## PbCuBr$_6$ (C2/c), (10$\bar{1}$) surface plane
ML-r2SCAN results
surface energy σ: 0.08 J/m^2

## InTlP$_2$ (I$\bar{4}$2d), Tl antisite on the In site (Tl$_{\mathrm{In}}$), in the growth that favours it most
ML-r2SCAN with HSE06 band edges results
remark: further charges may be stable
E$_{form}$ (E$_F$ at midgap): 0.22 eV

## Bi$_4$Ge$_5$BO$_{17}$F (P1)
ML-r2SCAN results
predicted band-gap energy: 3.89 eV

## NaBiW$_2$O$_8$ (C2/m), (001) surface plane
ML-r2SCAN results
ionisation energy: 6.08 eV

## YRh$_2$/GaSb(110)
ML-r2SCAN with HSE06 band edges results
remark: this method failed a lab check
Schottky barrier Φ$_n$: 0.28 eV

## Ti$_3$Y/amorphous ZrO$_2$ gate stack
ML-r2SCAN results
remark: a learned potential made the glass; this method failed a lab check
effective work function (EWF): 3.60 eV

## rhombohedral AlF$_3$(0001) contacted by cubic Ca(111)
ML-r2SCAN+rVV10 with HSE06 band edges results
remark: this method failed a lab check
Schottky barrier Φ$_n$: 1.97 eV

## Rb2C6Y4Cl2·2H2O (P21/c)
ML-r2SCAN and r2SCAN+rVV10 results
static dielectric constant: 10.4

## Zn3ScN3 (P-3m1), (0001) surface
ML-r2SCAN results
surface energy σ: 0.79 J/m^2

## GaP/AlAs heterostructure, pseudomorphic on AlP(001)
ML-HSE06 + SOC results
remark: this method failed a lab check
CBM of AlAs relative to GaP: -0.44 eV

## YbCu$_4$Ag (F$\bar{4}$3m)
ML-r2SCAN, quasi-harmonic to first order results
r²SCAN orientation-averaged coefficient of linear thermal expansion at 300 K: 16.2 10⁻⁶/K

## Si3Sn3IrPdO16 (Cmmm)
ML-G0W0 with spin-orbit coupling results
predicted band-gap energy: 1.93 eV

## Nb$_2$ZrN$_3$ (Immm)
ML-r2SCAN results
electrical resistivity at 300 K: 27.9 μΩ·cm

## ScPt/H-terminated diamond(100)
ML-r2SCAN with HSE06 band edges results
remark: this method failed a lab check
Schottky barrier Φ$_n$: 4.47 eV

## Ba$_2$Au$_4$Zn$_3$Sn (P$\bar{4}$m2)
ML-r2SCAN results
shear modulus: 15.2 GPa

## V$_3$N$_5$ (Cmcm), (010) surface plane, from the bulk band edges
ML-HSE06 results
ionisation energy: 6.45 eV

## amorphous Ge–Te–Se–S (13 at.% Ge, 8 at.% Te, 68 at.% Se and 11 at.% S)
ML-r2SCAN with HSE06's shift results
remark: a learned potential made the glass; this method failed a lab check
predicted optical band gap E$_g$ from the Tauc plot: 1.49 eV

## Sr6Sn2PdO10 (R3m)
ML-r2SCAN results
predicted band-gap energy: 1.25 eV

## Y$_2$Ti$_2$Ni$_3$Ge$_8$C (I4/mmm)
ML-r2SCAN results
intraband plasma frequency: 2.78 eV

## CaZn$_2$AgMo$_2$F$_{12}$ (P$\bar{1}$)
ML-r2SCAN+U results
effective hole mass: 13.1 m_e

## Sr$_2$CaZnN (P4/mmm), (112) surface plane
ML-r2SCAN+rVV10 results
vacuum work function: 2.54 eV

## orthorhombic HoRu2Y (Pmma), (001) surface plane
ML-RPBE results
RPBE ΔE$_{ads}$(*N): -0.92 eV

## Pb(111)/matlockite-type BiOCl(001)
ML-r2SCAN+rVV10 with HSE06 band edges results
Schottky barrier Φ$_n$: -0.15 eV

## Cu$_3$RbS$_4$ (I$\bar{4}$)
ML-HSE06 results
predicted band-gap energy: 0.00 eV

## amorphous germanium zinc oxide (Zn/(Ge+Zn) = 0.26)
ML-r2SCAN results
remark: a learned potential made the glass
low-frequency dielectric constant: 8.2

## Hf$_4$C$_2$BiS (P$\bar{6}$m2)
ML-r2SCAN results
shear modulus: 88 GPa

## stack with a mixed oxide of calcium (75%) and tantalum (25%) between amorphous SiO$_2$ and amorphous HfO$_2$
ML-r2SCAN results
remark: a learned potential made the glass; this method failed a lab check; the HfO2 is largely crystalline
threshold voltage shift ΔV$_{th}$: -0.703 V

## cuprite (Cu$_2$O), Cd-for-Cu substitution (Cd$_{\mathrm{Cu}}$)
ML-HSE06 results
remark: further charges may be stable
(0/−1) charge transition level above the VBM: 1.82 eV

## Ti2V5Mo4 (C2/m)
ML-r2SCAN results
electrical resistivity at 300 K: 41.3 μΩ·cm

## zinc blende MnTe
ML-r2SCAN, quasi-harmonic to first order results
r²SCAN orientation-averaged coefficient of linear thermal expansion at 300 K: 3.5 10⁻⁶/K

## Ta2Al2Fe2SiGe5 (P1)
ML-r2SCAN results
shear modulus: 103 GPa

## Pm-3m SrTl(110) on R32 Ga7Te10(01-12)
ML-r2SCAN+rVV10 with HSE06 band edges results
remark: this method failed a lab check
Schottky barrier Φ$_n$: 0.68 eV